ML-HSE06 predicts that the (011) surface of YAuF4 in P-1 (from the bulk band edges) has an E_vac − E_VBM of 7.3 eV.
ML-HSE06 predicts that the (010) facet of NbCdO₃ in P2₁/c (from the bulk band edges) has an E_vac − E_VBM of 5.7 eV.
ML-r²SCAN gives the (001) surface of ScGaHfO5 in P-1 (from the bulk band edges) an E_vac − E_VBM of 7.0 eV.
ML-r2SCAN+rVV10 gives the (101) facet of BiAl₂P in I4̄2d (from the bulk band edges) an E_vac − E_VBM of 5.1 eV.
ML-r²SCAN gives the (101) facet of CoNa₃Si₄ in Pnma (from the bulk band edges) an E_vac − E_VBM of 3.1 eV.
ML-r²SCAN gives the (213̄4) facet of tristrontium tungstate (Sr₃WO₆) in R3̄ (from the bulk band edges) an E_vac − E_VBM of 4.9 eV.
ML-HSE06 gives the (112̄) facet of Hg₂Zn₇Y₆Se₁₅S₃ in C2/m (from the bulk band edges) an E_vac − E_VBM of 6.1 eV.
ML-HSE06 gives the (010) facet of VLiCs₂O₄ in Cmc2₁ (from the bulk band edges) an E_vac − E_VBM of 5.0 eV.
ML-r²SCAN predicts that the (001) facet of CuSmBaS₃ in Pnma (from the bulk band edges) (remark: 4f levels left out) has an E_vac − E_VBM of 2.4 eV.
ML-r2SCAN+rVV10 gives the (100) facet of UAgS₃ in C2/m (from the bulk band edges) an E_vac − E_VBM of 5.6 eV.
ML-r²SCAN gives the (211) facet of YBa₂O₃F in P4/nmm (from the bulk band edges) an E_vac − E_VBM of 3.6 eV.
ML-r²SCAN predicts that the (130) surface of Ag2FeGeS4 in I-4 (from the bulk band edges) has an E_vac − E_VBM of 5.8 eV.
ML-r²SCAN predicts that the (21̄1̄2) facet of Li₂TeF₆ in P3̄1m (from the bulk band edges) has an E_vac − E_VBM of 7.0 eV.
ML-HSE06 gives the (100) facet of C₈H₂₄Cl₄N₂Pb in Cmc2₁ (from the bulk band edges) an E_vac − E_VBM of 6.1 eV.
ML-r2SCAN+rVV10 predicts that the (112̄0) facet of lanthanum sesquioxide (La₂O₃) in R3̄c (from the bulk band edges) has an E_vac − E_VBM of 4.6 eV.
ML-r²SCAN gives the (010) surface of Bi2Si2O7 in P21/c (from the bulk band edges) an E_vac − E_VBM of 6.4 eV.
ML-r²SCAN gives the (101) surface of SbF5 in C2/c (from the bulk band edges) an E_vac − E_VBM of 11.1 eV.
ML-HSE06 predicts that the (001) facet of LiPO₃NH₃ in P2₁/c (from the bulk band edges) has an E_vac − E_VBM of 7.8 eV.
ML-r²SCAN gives the (110) facet of VCu₃S₄ in P4̄3m (from the bulk band edges) an E_vac − E_VBM of 4.6 eV.
ML-HSE06 gives the (010) facet of MoBiO₄ in Cmmm (from the bulk band edges) an E_vac − E_VBM of 5.5 eV.
ML-r²SCAN predicts that the (112̄0) facet of VCu₃SeS₃ in R3m (from the bulk band edges) has an E_vac − E_VBM of 4.5 eV.
ML-HSE06 predicts that the (201) facet of ZnSr₂Si₂OSe₆ in P4̄2₁m (from the bulk band edges) has an E_vac − E_VBM of 6.5 eV.
ML-r2SCAN+U gives the (010) facet of scandium orthovanadate (ScVO₄) in P2/c (from the bulk band edges) an E_vac − E_VBM of 8.0 eV.
ML-HSE06 predicts that the (0001) facet of NpTm₆O₁₂ in R3̄ (from the bulk band edges) (remark: 4f levels left out) has an E_vac − E_VBM of 7.0 eV.
ML-HSE06 predicts that the (011̄) facet of MoCuS₄ in P1̄ (from the bulk band edges) has an E_vac − E_VBM of 5.8 eV.
ML-r²SCAN predicts that the (110) surface of Na2O2 in C2/m (from the bulk band edges) has an E_vac − E_VBM of 3.4 eV.
ML-r2SCAN+U gives the (130) facet of FeTlF₃ in Cmcm (from the bulk band edges) an E_vac − E_VBM of 4.4 eV.
ML-HSE06 gives the (11̄0) facet of SnFeF₄ in P1̄ (from the bulk band edges) an E_vac − E_VBM of 5.3 eV.
ML-r2SCAN+U+rVV10 gives the (101) facet of LiF₄ in P2₁/c (from the bulk band edges) an E_vac − E_VBM of 9.7 eV.
ML-r2SCAN+rVV10 gives the (001) facet of lanthanum yttrium sulfide (LaYS₃) in Cmcm (from the bulk band edges) an E_vac − E_VBM of 5.2 eV.
ML-r²SCAN gives the (213̄4) facet of CdHgCs₄AsP in R3m (from the bulk band edges) an E_vac − E_VBM of 2.2 eV.
ML-r2SCAN+U gives the (210) facet of CoTlO₅P in Pnma (from the bulk band edges) an E_vac − E_VBM of 6.9 eV.